Estimated by a model fitted to DFT

compound; functional; remark; result
rhombohedral InSe(0001) with a MgB2(10-10) overlayer; estimated r2SCAN+rVV10; this method failed a lab check: work of separation; interface separation energy 0.82 J/m^2
InAs(111)A with a cubic CdS(111)B overlayer; estimated r2SCAN+rVV10; -; interface separation energy 1.65 J/m^2
V5Si3(101) with a Th(111) overlayer; estimated r2SCAN+rVV10; -; interface separation energy 3.14 J/m^2
Lu(10-11) with a Ti2N(110) overlayer; estimated r2SCAN+rVV10; -; interface separation energy 3.45 J/m^2
bcc W(100) with a hexagonal La(0001) overlayer; estimated r2SCAN+rVV10; -; interface separation energy 3.48 J/m^2
AgCl(100) with a Mo2N(001) overlayer; estimated r2SCAN+rVV10; this method failed a lab check: work of separation; interface separation energy 1.64 J/m^2
Fm-3m Ag(111) on R-3 BiI3(01-12); estimated r2SCAN+rVV10; this method failed a lab check: work of separation; interface separation energy 0.68 J/m^2
Al3Sc(111) on ScB2(10−11) (aluminium diboride structure); estimated r2SCAN+rVV10; this method has passed no lab check, and failed one on pairs that react; work of interfacial separation per unit area 2.51 J/m^2
CdBr2(0001) [4H polytype] with an YB12(111) overlayer; estimated r2SCAN+rVV10; this method failed a lab check: work of separation; interface separation energy 0.28 J/m^2
cubic LaAlO3(100) with a SrZrN2(10-14) overlayer; estimated r2SCAN+rVV10; -; interface separation energy 1.24 J/m^2
Fm-3m Al(111) on Pmmn CrSBr(001); estimated r2SCAN+rVV10; this method failed a lab check: work of separation; interface separation energy 0.24 J/m^2
Rb2Te(110) with a TaB2(10-11) overlayer; estimated r2SCAN+rVV10; this method failed a lab check: work of separation; interface separation energy 0.66 J/m^2